Calculated results with some random noise added

crystal; symmetry; case; theory; remark; result
α-Al2O3; -; C on Al's site next to interstitial O; approximate HSE06; -; -1/-3 ionization level above the VBM 5.57 eV
monoclinic HfO2; P21/c; Mg_Hf-Y_Hf pair; approximate HSE06; the host may rearrange around Mg_Hf–Y_Hf(+1); ε(+1/0) − E_V 1.25 eV